Values estimated by a neural network for materials that may not exist (not calculations):

[ML-HSE06] Ca2Sn in Fddd: predicted E_gap = 0.36 eV
[ML-HSE06] InNbO4 in C2/m, interstitial H (remark: further charges may be stable): E(+/0) - E_VBM = 4.04 eV
[ML-HSE06 with spin–orbit coupling] Al0.25Ga0.75Sb/Al0.125Ga0.875As0.0625Sb0.9375 on InP(001) (remark: this method failed a lab check): conduction band lineup (Al0.125Ga0.875As0.0625Sb0.9375 measured from Al0.25Ga0.75Sb) = -0.04 eV
[ML-r2SCAN] Hf5Ga3 on AlN(000-1): specific interface energy γ_i = 1.87 J m-2
[ML-r2SCAN] (Ta2O5)0.852(MgO)0.148 glass (remark: a learned potential made the glass): ε_s = 18.6
[ML-r2SCAN] crystalline Tl/HfO2 (remark: a learned potential made the glass; this method failed a lab check): EWF = 3.92 eV
[ML-r2SCAN+rVV10] AlAs(110) grown on SrTiO3(100), fit 3 (remark: this method failed a lab check): ideal work of separation (W_sep) = 1.03 J m-2
[ML-HSE06] hexagonal Co2PdCu in P-62m: predicted E_gap = 0.00 eV
[ML-r2SCAN+rVV10] (Al2O3)0.282(SiO2)0.423(HfO2)0.295 glass (remark: a learned potential made the glass): ΔE_f = -3.23 eV per atom
[ML-r2SCAN with HSE06 band edges] trigonal RbAsSeO6 in P312, Rb_i, in the growth that favours it most (remark: further charges may be stable): defect formation energy with E_F halfway between the VBM and CBM = 2.16 eV
[ML-r2SCAN+rVV10] SrMnO3(110) grown on AlF3(01-12) (remark: this method failed a lab check): ideal work of separation (W_sep) = 1.66 J m-2
[an ML model of a dielectric-dependent hybrid with spin–orbit coupling] LaLuO3/PbSnO3 on LaAlO3(001) (remark: this method failed a lab check): valence band lineup (LaLuO3 measured from PbSnO3) = 0.02 eV
[an ML model of a dielectric-dependent hybrid with spin–orbit coupling] AgNbO3/AgSbO3 heterojunction, strained to NdGaO3 (001) (remark: this method failed a lab check): valence band lineup (AgNbO3 measured from AgSbO3) = 0.30 eV
[ML-HSE06] orthorhombic ordered ZnTe0.8S0.2 in Imm2, V_S (remark: further charges may be stable): E(0/-) - E_VBM = 1.48 eV
[ML-r2SCAN with HSE06 band edges] LaPd5 in contact with AlSb(001) (remark: this method failed a lab check): electron barrier height = 0.91 eV
[ML-r2SCAN] tetragonal In8Pb2Sc in I4/mmm: formation energy from the elements = -0.08 eV per atom
[ML-RPBE] monoclinic CsLi17Nb18O36 (1 0 1) surface in Pm: energy of hydrogen adsorption with the revised Perdew–Burke–Ernzerhof (RPBE) functional = -0.55 eV
[ML-HSE06] orthorhombic Y2PtSe4 in P2_12_12_1, V_Y (remark: further charges may be stable): E(0/-) - E_VBM = 0.35 eV
[ML-r2SCAN] trigonal Hg3GeSe2F6 (0001) surface in P-3m1: γ_surf = 0.16 J m-2
[ML-PBEsol] orthorhombic K2MgTe5Ru2Au in C222_1: ρ(300 K) = 122 μΩ-cm
[ML-r2SCAN+rVV10 with HSE06 band edges] MoP(0001)/rhombohedral LaAlO3(0001) (remark: this method failed a lab check): electron barrier height = 1.32 eV
[ML-r2SCAN+rVV10] orthorhombic K4Tl10P21I3Br16 in Cmcm: effective hole mass = 1.35 mₑ
[ML-r2SCAN] crystalline Zr3WN4/Al2O3 (remark: a learned potential made the glass; this method failed a lab check): EWF = 4.51 eV
[ML-r2SCAN] rhombohedral CrSbTe3 in R3m: bulk modulus = 27.1 GPa